Surrogate-model predictions

Q: What does estimated r2SCAN+rVV10 give for TaB2 (0001) (P6/mmm) deposited on Ac (111) (Fm-3m)?
A: The ideal work of separation (W_sep) is 3.3 J/m².

Task: estimate the estimated r2SCAN+rVV10 result for LaMg3 (110) (Fm-3m) deposited on CdS (110) (F-43m) (remark: this method failed a lab check: work of separation).
Answer: ideal work of separation (W_sep) 1.6 J/m²

Task: estimate the estimated r2SCAN+rVV10 result for Cu3Au (100) (Pm-3m) deposited on PdCu3 (100) (Pm-3m).
Answer: ideal work of separation (W_sep) 4.3 J/m²

Task: estimate the estimated r2SCAN+rVV10 result for Cu2CdGeTe4 (001) (I-42m) deposited on ThOSe (001) (P4/nmm).
Answer: ideal work of separation (W_sep) 0.3 J/m²

Q: What does estimated r2SCAN+rVV10 give for I41/a CaZnF4(112) on P-3m1 Ho2O2Se(0001)?
A: The ideal work of separation (W_sep) is 1.4 J/m².

Task: estimate the estimated r2SCAN+rVV10 result for Ni (110) (Fm-3m) deposited on V8N (100) (P42/mnm).
Answer: ideal work of separation (W_sep) 5.6 J/m²

Q: What does estimated r2SCAN+rVV10 give for Sn (110) (I41/amd) deposited on ZnSb (010) (Pbca) (remark: this method failed a lab check: work of separation)?
A: The ideal work of separation (W_sep) is 0.8 J/m².

Q: What does estimated r2SCAN+rVV10 give for RuB2 (100) (Pmmn) deposited on Co2Si (001) (Pnma)?
A: The ideal work of separation (W_sep) is 4.1 J/m².

Q: What does estimated r2SCAN+rVV10 give for YB6 (110) (Pm-3m) deposited on Tm (10-10) (P63/mmc)?
A: The ideal work of separation (W_sep) is 3.6 J/m².

Q: What does estimated r2SCAN+rVV10 give for IrO2 (101) (P42/mnm) deposited on MoP (10-10) (P-6m2)?
A: The ideal work of separation (W_sep) is 2.7 J/m².

Task: estimate the estimated r2SCAN+rVV10 result for Ti2AlC (0001) (P63/mmc) deposited on LaRh2 (111) (Fd-3m).
Answer: ideal work of separation (W_sep) 3.2 J/m²

Q: What does estimated r2SCAN+rVV10 give for KYS2 (0001) (R-3m) deposited on SrMg2Bi2 (0001) (P-3m1)?
A: The ideal work of separation (W_sep) is 0.5 J/m².

Q: What does estimated r2SCAN+rVV10 give for Hf (10-10) (P63/mmc) deposited on Co2Al9 (011) (P21/c)?
A: The ideal work of separation (W_sep) is 3.8 J/m².

Task: estimate the estimated r2SCAN+rVV10 result for Ta2N (0001) (P-31m) deposited on CoSn2 (100) (I4/mcm).
Answer: ideal work of separation (W_sep) 3.3 J/m²

Q: What does estimated r2SCAN+rVV10 give for CdSe (11-20) (P63mc) deposited on RbTbSe2 (0001) (R-3m)?
A: The ideal work of separation (W_sep) is 0.2 J/m².

Task: estimate the estimated r2SCAN+rVV10 result for Nb3B2 (100) (P4/mbm) deposited on TiTc (110) (Pm-3m).
Answer: ideal work of separation (W_sep) 4.9 J/m²

Q: What does estimated r2SCAN+rVV10 give for P-6m2 MoC(11-20) on Fm-3m Pb(111)?
A: The ideal work of separation (W_sep) is 2 J/m².

Q: What does estimated r2SCAN+rVV10 give for I41/amd YSi2(101) on Cmcm BaPd(111)?
A: The ideal work of separation (W_sep) is 1.9 J/m².

Q: What does estimated r2SCAN+rVV10 give for Ti(0001) on NaTaO3(001) (orthorhombic perovskite structure) (remark: this method failed a lab check: a work of adhesion's change between two substrates)?
A: The separation work is 2.6 J/m².

Q: What does estimated r2SCAN+rVV10 give for Fm-3m TaC(100) on Fm-3m HgPo(100)?
A: The ideal work of separation (W_sep) is 1.5 J/m².

Task: estimate the estimated r2SCAN+rVV10 result for NbB (111) (Cmcm) deposited on Cu (100) (Fm-3m).
Answer: ideal work of separation (W_sep) 3.6 J/m²

Task: estimate the estimated r2SCAN+rVV10 result for Y5Ge3 (0001) (P63/mcm) deposited on PtGe2 (110) (Pnnm).
Answer: ideal work of separation (W_sep) 2.7 J/m²

Q: What does estimated r2SCAN+rVV10 give for SrRuO3 (010) (Pnma) deposited on BaTiO3 (010) (Amm2) (remark: this method failed a lab check: work of separation)?
A: The ideal work of separation (W_sep) is 1.8 J/m².

Task: estimate the estimated r2SCAN+rVV10 result for R-3m PdCoO2(0001) on F-43m AlP(100) (remark: this method failed a lab check: work of separation).
Answer: ideal work of separation (W_sep) 3.6 J/m²